These calculated values have been blurred a little, so none is exact

When Ta occupying one Hf site next to the C_O substitutional defect in monoclinic HfO2 is calculated with approximate HSE06 (remark: at or just beyond a band edge in HSE06), the transition level above valence band (-2/-3) is 6.24 eV.

When Ga replacing a Hf atom next to a vacant O site in HfZrO4 (space group Pc) (an ordered alloy) is calculated with approximate HSE06, the transition level for +1/-1 relative to the VBM is 3.25 eV.